Datasheet — KHMn2O2
ML-estimated total thermal conductivity ........ 4.0 W/(m K)

Datasheet — Li9CsS5 [R-3c]
ML-estimated total thermal conductivity ........ 3.3 W/(m K)